These calculated values have been blurred a little, so none is exact

formula; symmetry; case; theory; remark; result
InGaZnO4; P2/m; Sn on Ga's site next to W on In's site, an ordered alloy; approximate HSE06 hybrid DFT; "Sn_Ga–W_In(+4) can rearrange into a lower defect; Sn_Ga–W_In(+4) may not be converged; W_In(+3) may not be converged"; binding energy (positive if they attract) (Sn_Ga(+1) + W_In(+3) → Sn_Ga–W_In(+4)) -0.59 eV
α-Al2O3; R-3c; N on O's site next to Si on Al's site; approximate HSE06 hybrid DFT; -; transition level above valence band (+3/+2) 0.62 eV
MgO; -; interstitial La diffusion, triply positive; approximate HSE06 hybrid DFT; "In r2SCAN a form with the displaced host atom further from the guest, or the host further rearranged, lies up to 0.9 eV below the lowest compact form; The r2SCAN search in 128 sites also met a path whose top is at only about 2.7 eV"; migration barrier (in all three dimensions) 4.83 eV
hexagonal La2O3; P-3m1; Ge on La's site next to a vacancy of La; approximate HSE06 hybrid DFT; "the host may rearrange around Ge_La–v_La(-4); Ge_La–v_La(-4) may not be converged; some electrons of Ge_La–v_La(-6) may be the host's own; Ge_La–v_La(-6) may not be converged; Ge_La–v_La can rearrange into a lower defect; the host may rearrange around Ge_La–v_La(-6)"; transition level above valence band (-4/-6) 4.91 eV